Estimates, from a fitted model

# ML-estimated band gap E_g [eV]; ML-estimated volume per atom [Å³]; ML-estimated Debye temperature Θ_D [kelvins]; ML-estimated highest zone-center phonon frequency [THz]
rhenium technetium bromide ReTc₈Br₆, 0.80 20.9 192 10.2
rubidium platinum selenide Rb₂PtSe₂, 1.62 29.1 172 6.43
O7SbHo3, 4.74 13.04 458 24.1
Ho₃PO₇, 6.15 12.52 433 31.0
strontium gallium mercury sulfide SrGaHgS₄, 2.90 24.4 227 12.1
Na₂EuGeS₄, 2.55 23.3 257 11.5
W0.96Sn0.04Se2, 1.54 20.5 228 9.36
lutetium samarium vanadium oxide Lu₀.₃₇Sm₀.₆₃VO₄, 3.59 13.63 402 26.9